Values estimated by a neural network for known or invented materials (not simulated directly):

LaNbO₄ (lanthanum niobium oxide) (C2/c, No. 15) / ML-HSE06 with spin-orbit coupling where it matters, over all directions / average electron effective mass 1.6 m₀
LaTeO3 (Pnma) / ML-r²SCAN+U / average electron effective mass 2.1 m₀
Ca₂TaN₃ (calcium tantalum nitride) (P6₃/m, No. 176) / ML-r²SCAN / average electron effective mass 1.0 m₀
Bi₂VTe₃I₂Br (C2/m, No. 12) / ML-r²SCAN+rVV10 / average electron effective mass 1.4 m₀